| Formula | Method | Remark | Modulus of elasticity in tension [GPa] |
|---|---|---|---|
| amorphous C63H22Cu15 at 2.168 g/cm³ | ML-r²SCAN+rVV10 | a learned potential made the glass | 180 |
| amorphous Sr–Zr–O–N (25.6 at.% Sr, 18.6 at.% Zr, 41.8 at.% O and 13.9 at.% N) | ML-r²SCAN+rVV10 | a learned potential made the glass | 73 |
| amorphous Hf–Y–O (21.1 at.% Hf, 14.7 at.% Y and 64.2 at.% O) | ML-r²SCAN+rVV10 | a learned potential made the glass | 134 |
| amorphous Mg–Sn–Ge–O (18.1 at.% Mg, 12.2 at.% Sn, 9.1 at.% Ge and 60.6 at.% O) | ML-r²SCAN+rVV10 | a learned potential made the glass | 117 |
| amorphous Si79Sn10La6K5 oxide | ML-r²SCAN+rVV10 | a learned potential made the glass | 61 |
| amorphous Hf59Zr16Si16Mg9 oxide | ML-r²SCAN+rVV10 | a learned potential made the glass | 132 |
| TiZrY glass (atomic ratio Ti:Zr:Y = 51:40:9) | ML-DFT (r2SCAN) | a learned potential made the glass; the modulus is about 15% above a fully relaxed glass's | 65 |
| amorphous ZrCNH (atomic ratio Zr:C:N:H = 35:15:4:46, 2.214 g/cc) | ML-r²SCAN+rVV10 | a learned potential made the glass | 147 |
| amorphous AsPSe (atomic ratio As:P:Se = 10:18:72) | ML-r²SCAN+rVV10 | a learned potential made the glass | 14 |
| amorphous SnGeSe (atomic ratio Sn:Ge:Se = 14:52:34) | ML-r²SCAN+rVV10 | a learned potential made the glass | 45 |
| amorphous Sn30Ga57Te8S5 | ML-r²SCAN+rVV10 | a learned potential made the glass | 57 |
| amorphous Ge–Si–Hf–O (15 at.% Ge, 10.7 at.% Si, 7.7 at.% Hf and 66.7 at.% O) | ML-r²SCAN+rVV10 | a learned potential made the glass | 64 |
| amorphous Si86Sc14 oxynitride with 20% N | ML-r²SCAN+rVV10 | a learned potential made the glass | 98 |
| amorphous GeSiAs (atomic ratio Ge:Si:As = 39:28:33) | ML-r²SCAN+rVV10 | a learned potential made the glass | 72 |
| amorphous B–Si–Al–O (15.8 at.% B, 12 at.% Si, 9.8 at.% Al and 62.4 at.% O) | ML-r²SCAN+rVV10 | a learned potential made the glass | 54 |
| amorphous In–B–Al–O (18.8 at.% In, 16.4 at.% B, 4.8 at.% Al and 60 at.% O) | ML-r²SCAN+rVV10 | a learned potential made the glass | 91 |
| MgFeTa glass (atomic ratio Mg:Fe:Ta = 65:18:17) | ML-DFT (r2SCAN) | a learned potential made the glass; the modulus is about 15% above a fully relaxed glass's | 59 |
| amorphous Ta57Al33P10 oxide | ML-r²SCAN+rVV10 | a learned potential made the glass | 90 |
| amorphous K–Y–O (58.2 at.% K, 5.1 at.% Y and 36.7 at.% O) | ML-r²SCAN+rVV10 | a learned potential made the glass | 25 |
| amorphous Ca–W–Sn–O (23.9 at.% Ca, 8.1 at.% W, 6.6 at.% Sn and 61.4 at.% O) | ML-r²SCAN+rVV10 | a learned potential made the glass | 74 |
| amorphous Al–Sr–O (33 at.% Al, 8.8 at.% Sr and 58.2 at.% O) | ML-r²SCAN+rVV10 | a learned potential made the glass | 107 |
| CoSi glass (atomic ratio Co:Si = 64:36) | ML-DFT (r2SCAN) | a learned potential made the glass; the modulus is about 15% above a fully relaxed glass's | 189 |
| amorphous Zr–Y–O (24.6 at.% Zr, 10.5 at.% Y and 64.9 at.% O) | ML-r²SCAN+rVV10 | a learned potential made the glass | 133 |
| amorphous ZrCH (atomic ratio Zr:C:H = 68:20:12, 1.793 g/cc) | ML-r²SCAN+rVV10 | a learned potential made the glass | 87 |
| amorphous Sn–Ge–In–O (15.3 at.% Sn, 14.9 at.% Ge, 3.7 at.% In and 66 at.% O) | ML-r²SCAN+rVV10 | a learned potential made the glass | 95 |
| amorphous Ca–Hf–Zr–O (39.5 at.% Ca, 3.7 at.% Hf, 3.3 at.% Zr and 53.5 at.% O) | ML-r²SCAN+rVV10 | a learned potential made the glass | 78 |
| amorphous Ta–Ti–Nb–O (15.4 at.% Ta, 7.4 at.% Ti, 6.8 at.% Nb and 70.4 at.% O) | ML-r²SCAN+rVV10 | a learned potential made the glass | 90 |
| amorphous Ge19Te24Se19Si38 | ML-r²SCAN+rVV10 | a learned potential made the glass | 35 |
| ZrBP glass (atomic ratio Zr:B:P = 86:10:4) | ML-DFT (r2SCAN) | a learned potential made the glass; the modulus is about 15% above a fully relaxed glass's | 78 |
| NiY glass (atomic ratio Ni:Y = 71:29) | ML-DFT (r2SCAN) | a learned potential made the glass; the modulus is about 15% above a fully relaxed glass's | 79 |
| amorphous GeSbSe (atomic ratio Ge:Sb:Se = 4:41:55) | ML-r²SCAN+rVV10 | a learned potential made the glass | 20 |
| amorphous Si59Zn21Y13P7 oxide | ML-r²SCAN+rVV10 | a learned potential made the glass | 70 |